Crystal & Symmetry & Case & Theory & Remark & Result \\
\hline
silicon barium oxynitride glass (Ba/(Si+Ba) = 0.35, N/(N+O) = 0.36) & - & - & ML-r2SCAN+rVV10 & a learned potential made the glass & Young's modulus 74 GPa \\
Y2La3Si5(30-31) slab & P63/mmc & - & ML-RPBE & - & adsorption energy of CH3 by RPBE 0.2 eV \\
C20H18CoN6O10 & P-1 & - & ML-r2SCAN+rVV10 & - & mean electron effective mass 7 m_e \\
MgSe/Al0.9375Ga0.0625As0.4375Sb0.5625 heterostructure (substrate: GaSb(001)) & - & - & ML-HSE06+SOC & this method failed a lab check & hole barrier from the first layer into the second -2.0 eV \\
amorphous Ta98Sc2 oxynitride with 16% N & - & - & ML-r2SCAN & a learned potential made the glass & formation energy -2.5 eV/atom \\
Ca2TeS & I-42d & (100) surface, from the bulk band edges & ML-HSE06 & - & ionization energy 5.6 eV \\
AuPd2F11 & Ibam & - & ML-r2SCAN+rVV10 & - & mean electron effective mass 7 m_e \\
MnCuTeS & R3m & - & ML-r2SCAN & - & phonon-limited resistivity at 300 K 60 μΩ cm \\